Approximate values: calculated results with some random noise added.

In the approximate r2SCAN (Ansatz, relaxing) description of the Mo Σ5(310) grain boundary with substitutional S at the tight site, the segregation energy per point defect is -1.86 eV.
With exchange and correlation described by approximate r2SCAN (Ansatz, relaxing), the segregation energy per point defect for a Σ3(111) grain boundary in Ir with C in hole 1 is about -0.2 eV.
The entry for the Cu Σ5(100) twist boundary with V_Cu at the loose site records the approximate r2SCAN (Ansatz, on a learned potential's structure, coarse mesh) segregation energy per point defect as -0.75 eV.
Note that the approximate r2SCAN meta-GGA segregation energy per point defect for the Ru (10-12) grain boundary with C at interstitial site 2 is about -1.3 eV.
For the S-doped Mo Σ13(320) GB (S_i at site 3 + S_Mo at the tight site), the approximate r2SCAN meta-GGA segregation energy per point defect is -1.7 eV.
Note that the approximate r2SCAN meta-GGA segregation energy per point defect for a Σ3(112) grain boundary in Mo with S at both interstitial site 2 and the roomy substitutional site (3-fold supercell) is -1.03 eV.
According to approximate r2SCAN (Ansatz, on a learned potential's structure, mesh ang: 32), the segregation energy per point defect for a Σ11(113) grain boundary in Cu with O at interstitial site 1 (2-fold supercell) equals about -0.97 eV.
Approximate r2SCAN (Ansatz, on a learned potential's structure, mesh ang: 24) predicts the segregation energy per point defect for a Σ9(114) grain boundary in W with O at interstitial site 1 to be -2.25 eV.
The approximate r2SCAN (VASP, grain ang: 13.5, mesh ang: 32, relaxed ang: 9) functional places the segregation energy per point defect for the B-doped Co Σ27(115) grain boundary (compact substitutional site) at about -1.92 eV.
